Surrogate-model predictions

4H-SiC in P6₃mc, substitutional germanium on the carbon site neighboring substitutional titanium on the silicon site (Ge_C–Ti_Si) / ML-estimated DFT-HSE06 (remark: shallow levels aren't counted) / (1+/0) level relative to the valence band maximum: 0.56 eV
rutile GeO₂, substitutional magnesium on the germanium site neighboring interstitial iron (Mg_Ge–Feᵢ) / ML-estimated DFT-HSE06 / binding energy for Mg_Ge¹⁻ + Feᵢ³⁺ ⇌ (Mg_Ge–Feᵢ)²⁺ (energy cost of separating the pair): 2.66 eV
CuAu-type InGaAs₂, substitutional calcium on the gallium site neighboring a vacant indium site (Ca_Ga–Va_In), alloy in an ordered configuration / surrogate DFT-HSE06 / binding energy for neutral pair from neutral constituents (energy cost of separating the pair): 1.05 eV
HfZrO₄ in Pc, substitutional beryllium on the hafnium site neighboring substitutional fluorine on the oxygen site (Be_Hf–F_O), alloy in an ordered configuration / estimated DFT-HSE06 / binding energy for Be_Hf²⁻ + F_O¹⁺ ⇌ (Be_Hf–F_O)¹⁻ (energy cost of separating the pair): 1.02 eV
ceria (CeO₂) in Fm3̄m, substitutional zinc on the cerium site neighboring interstitial beryllium (Zn_Ce–Beᵢ) / estimated DFT-HSE06 / binding energy for neutral pair from neutral constituents (energy cost of separating the pair): 5.88 eV
tetragonal SrTiO₃, substitutional tantalum on the strontium site neighboring substitutional tungsten on the titanium site (Ta_Sr–W_Ti) / estimated DFT-HSE06 / binding energy for Ta_Sr¹⁺ + W_Ti⁰ ⇌ (Ta_Sr–W_Ti)¹⁺ (energy cost of separating the pair): 0.09 eV
GaN, interstitial iron neighboring interstitial lithium (Feᵢ–Liᵢ) / ML-predicted DFT-HSE06 / binding energy for Feᵢ¹⁺ + Liᵢ¹⁺ ⇌ (Feᵢ–Liᵢ)²⁺ (energy cost of separating the pair): -0.29 eV
orthorhombic YF₃, Caᵢ migration, q=+2 / ML-predicted DFT-r2SCAN / migration barrier: 1.6 eV
InGaZnO₄ in P2/m, substitutional beryllium on the gallium site neighboring substitutional silicon on the gallium site (Be_Ga–Si_Ga), alloy in an ordered configuration / ML-estimated DFT-HSE06 / binding energy for neutral pair from neutral constituents (energy cost of separating the pair): 2.68 eV
corundum (Al₂O₃), substitutional lanthanum on the aluminum site neighboring interstitial copper (La_Al–Cuᵢ) / ML-predicted DFT-HSE06 (remark: shallow levels aren't counted) / (2+/1+) level relative to the valence band maximum: 2.81 eV
A-type La₂O₃, substitutional phosphorus on the lanthanum site neighboring a vacant oxygen site (P_La–Va_O) / ML-estimated DFT-HSE06 / binding energy for P_La²⁻ + Va_O¹⁺ ⇌ (P_La–Va_O)¹⁻ (energy cost of separating the pair): 1.1 eV
fluorite-type CaF₂, Va_Ca-mediated Sn_Ca diffusion, q=0 / ML-DFT-r2SCAN / migration barrier: 2.51 eV